Estimated by a model fitted to DFT

TiAl₃(001) deposited on Pt₂Si₃(10-10) by ML-r2SCAN+rVV10 => W_sep 3 J m⁻²
R32 Ni3Se2(10-11) on Fm-3m Co2MnGa(110) by ML-r2SCAN+rVV10 => W_sep 2.1 J m⁻²
LiTl(110) deposited on BaBr₂(100) by ML-r2SCAN+rVV10 (remark: this method failed a lab check: work of separation) => W_sep 0.5 J m⁻²
Bi₂Ir₂O₇(111) deposited on tetragonal MoO₂(100) by ML-r2SCAN+rVV10 => W_sep 1.1 J m⁻²
Pd₂Si(11-21) deposited on MnPt(101) by ML-r2SCAN+rVV10 => W_sep 3.1 J m⁻²
IrSi(101) deposited on Fe₄N(110) by ML-r2SCAN+rVV10 => W_sep 3.5 J m⁻²
Fe(110) on N-terminated tungsten carbide-structured TaN(10−12) by ML-r2SCAN+rVV10 (remark: this method has passed no lab check, and failed one on pairs that react) => W_sep 3.1 J m⁻²
Pm-3m Ti3AlC(100) on Fm-3m Co2MnGa(110) by ML-r2SCAN+rVV10 => W_sep 4.1 J m⁻²